Rough figures, taken from calculations and perturbed at random.

For a system consisting of a zirconium–boron defect pair (Zr(Al)–B(Al)) in AlN, the approximate PBE0 (+2/+1) double donor level above the valence band is 0.61 eV.
Turning to Sn on Ga's site next to Sn on Ga's site in wurtzite GaN (P63mc), the approximate HSE06 pair binding energy (neutral pair from neutral constituents, isolated defects minus complex) amounts to -0.6 eV.
As for As on Si's site next to interstitial F in alpha-quartz SiO2 (P3221) (remark: F_i can rearrange into a lower defect), the pair binding energy (neutral pair from neutral constituents, isolated defects minus complex) with approximate HSE06 comes out at 4.26 eV.
With the approximate r²SCAN+rVV10 with HSE06 band edges functional, the valence-band edge of ZrSe3 above that of WSe2 for a vertical WSe2/ZrSe3 heterostructure of monolayers (remark: this method failed a lab check: barrier for holes) works out to -0.57 eV.
For a system consisting of a nitrogen–aluminum defect pair (N(O)–Al(Si)) in zircon-type HfSiO4, the approximate r2SCAN lowest total energy found for defects 3.3 Å apart minus that of the nearest pair in the -2 charge state is -0.7 eV.
The ΔE_seg per defect for the Ir Σ5(210) grain boundary with substitutional P at the tight site, according to approximate r2SCAN, is about -1.7 eV.
For a system consisting of platinum diffusing interstitially in rutile GeO2 (doubly positive), the approximate r2SCAN upper-bound estimate of the three-dimensional migration energy barrier is about 1.8 eV.
We consider Cr3Si/4H-SiC (0001) (remark: this method failed its lab check), for which the approximate r²SCAN with HSE06 band edges electron injection barrier is 1.7 eV.
